ML estimates for materials that may not exist

Formula & Symmetry & Case & Theory & Remark & Result \\
\hline
melt-quenched amorphous tungsten-silicon-carbon-hydrogen (9 at.% W, 9 at.% Si, 77 at.% C and 5 at.% H, 3.173 g/cm3) & - & - & ML-r²SCAN+rVV10 & a learned potential made the glass & Young's modulus 537 GPa \\
O3 S2 Se1 Sr6(100) slab & C2/m & from the bulk band edges & ML-hybrid DFT (HSE06) & - & ionisation energy 4.70 eV \\